Surrogate-model predictions

## Pm-3n V3Sn(100) on P63/mmc InGaO3(10-12)
surrogate r2SCAN+rVV10 results
remark: this method failed a lab check: work of separation
work of separation: 2.9 J/m²

## yttrium tetraboride (001) [P4/mbm] deposited on terbium nitride (100) [Fm-3m]
surrogate r2SCAN+rVV10 results
remark: this method failed a lab check: work of separation
work of separation: 3.2 J/m²

## copper (111) [Fm-3m] deposited on Ag3PSe4 (110) [Pmn21]
surrogate r2SCAN+rVV10 results
remark: this method failed a lab check: work of separation
work of separation: 1.3 J/m²

## BaNbO3 (100) [Pm-3m] deposited on tantalum nitride (11-20) [P-62m]
surrogate r2SCAN+rVV10 results
work of separation: 2.3 J/m²

## CaPdF6 (01-12) [R-3] deposited on lithium oxide (111) [Fm-3m]
surrogate r2SCAN+rVV10 results
work of separation: 0.9 J/m²

## tantalum (110) [Im-3m] deposited on YGe3 (010) [Cmcm]
surrogate r2SCAN+rVV10 results
work of separation: 4.9 J/m²

## P4/mmm MnPt(001) on I41/a BaMoO4(001)
surrogate r2SCAN+rVV10 results
remark: this method failed a lab check: work of separation
work of separation: 1.2 J/m²

## PaAs (100) [Fm-3m] deposited on iridium oxide (100) [P42/mnm]
surrogate r2SCAN+rVV10 results
work of separation: 4.4 J/m²

## P6/mmm TaB2(10-11) on I4/mcm CoSn2(100)
surrogate r2SCAN+rVV10 results
work of separation: 1.4 J/m²

## cesium hexachloroplatinate (110) [Fm-3m] deposited on AlInAs2 (100) [P-4m2] [zincblende (110)]
surrogate r2SCAN+rVV10 results
work of separation: 0.3 J/m²

## P-31c Ti6O(10-10) on Fd-3m HfMo2(111)
surrogate r2SCAN+rVV10 results
work of separation: 5.2 J/m²

## Y2BiO2 (001) [I4/mmm] deposited on TiRu (110) [Pm-3m]
surrogate r2SCAN+rVV10 results
work of separation: 2.7 J/m²

## TiW (100) [Fd-3m] [bcc (100)] deposited on cadmium oxide (100) [Fm-3m]
surrogate r2SCAN+rVV10 results
remark: this method failed a lab check: work of separation
work of separation: 4 J/m²

## cobalt distannide (100) [I4/mcm] deposited on calcium molybdate (101) [I41/a]
surrogate r2SCAN+rVV10 results
remark: this method failed a lab check: work of separation
work of separation: 0.5 J/m²

## molybdenum diboride (10-14) [R-3m] deposited on titanium aluminide (001) [P4/mmm]
surrogate r2SCAN+rVV10 results
work of separation: 5.5 J/m²

## Ir3Si (101) [I4/mcm] deposited on dititanium nitride (210) [P42/mnm]
surrogate r2SCAN+rVV10 results
work of separation: 5.2 J/m²

## ruthenium monosilicide (110)/lanthanum (111) interface
surrogate r2SCAN+rVV10 results
remark: this method has passed no lab check, and failed one on pairs that react
work of separation: 2.7 J/m²

## molybdenum dioxide (100) [P42/mnm] deposited on AlGa3N4 (010) [Cm] [wurtzite (11-20)]
surrogate r2SCAN+rVV10 results
remark: this method failed a lab check: work of separation
work of separation: 1.1 J/m²

## copper aluminum diselenide (101) [I-42d] deposited on magnesium phosphide (110) [Ia-3]
surrogate r2SCAN+rVV10 results
work of separation: 1.2 J/m²

## cobalt distannide (101) [I4/mcm] deposited on CaGeN2 (110) [I-42d]
surrogate r2SCAN+rVV10 results
remark: this method failed a lab check: work of separation
work of separation: 1.1 J/m²

## Zr3Te (110) [I-4] deposited on sodium lutetium sulfide (10-14) [R-3m]
surrogate r2SCAN+rVV10 results
remark: this method failed a lab check: work of separation
work of separation: 1.4 J/m²

## dicobalt silicide (101) [Pnma] deposited on magnesium (0001) [P63/mmc]
surrogate r2SCAN+rVV10 results
work of separation: 2.8 J/m²

## indium monotelluride (110) [Fm-3m] deposited on yttrium fluoride (010) [Pnma]
surrogate r2SCAN+rVV10 results
remark: this method failed a lab check: work of separation
work of separation: 0.4 J/m²

## LaCu2 (0001) [P6/mmm] deposited on tantalum dioxide (101) [P42/mnm]
surrogate r2SCAN+rVV10 results
work of separation: 1.8 J/m²